Output of a DFT surrogate for real and hypothetical materials:

formula  space group  case  method  remark  result
InZn₁₅Nb₄MgNd₃  #2  -  ML-r²SCAN  -  shear modulus 53 GPa
glassy Si–B–Al–O (18.8 at.% Si, 9.4 at.% B, 8 at.% Al and 63.8 at.% O)  -  -  ML-r²SCAN  a learned potential made the glass  static relative permittivity εr 4.24
crystalline Ti3La on amorphous SiO2  -  -  ML-r²SCAN  a learned potential made the glass; this method failed a lab check  metal gate effective work function 3.15 eV
AlSi  #65  (001) surface plane  ML-PBEsol  -  surface energy γ 0.84 J/m2
CaScAl4  F-43m  -  ML-r²SCAN  -  bulk modulus K 75 GPa
Ag₀.₅K₀.₅TaO₃/NaSbO₃ heterostructure on a (001) PbTiO₃ substrate  -  -  an ML model of a dielectric-dependent hybrid with spin–orbit coupling  this method failed a lab check  valence band offset of K₀.₅Ag₀.₅TaO₃ with respect to NaSbO₃ 0.88 eV
glassy Ta–Ga–O (27.7 at.% Ta, 1.2 at.% Ga and 71.1 at.% O)  -  -  ML-r2SCAN with HSE06's shift  a learned potential made the glass; this method failed a lab check  predicted Eg (Tauc) 4.68 eV
HoMn3B2  P6/mmm  -  ML-PBEsol  -  room-temperature resistivity 37.5 μΩ-cm
NiGa deposited on Si(001), with interfacial P  -  -  ML-r²SCAN  -  interface energy 0.66 J/m2
Mn₇Ta₂Y₂Rb₃Te₁₆  #12  -  ML-r2SCAN+rVV10  -  shear modulus 13.2 GPa
LaNiSnGe  Cc  (010) surface  ML-RPBE  -  surface energy γ 0.79 J/m2
TiRh₂MgO₆  #8  -  ML-r²SCAN  -  static dielectric constant 16.3
In₃Ti₂HfKN₅  #187  -  ML-r²SCAN  -  formation energy -1.09 eV/atom
PrNi2B2C  I4/mmm  -  ML-r2SCAN, quasi-harmonic to first order  -  r2SCAN-calculated average linear thermal expansivity at T = 300 K 8.3 ppm/°C
Pt₇Ca₁₀Ge₃  #193  -  ML-r²SCAN  -  plasma frequency 2.01 eV
tetragonal SrWO₄(001) covered by hexagonal MoSe₂(0001), coincidence cell 3  -  -  ML-r2SCAN+rVV10  this method failed a lab check  work of separation 0.33 J/m2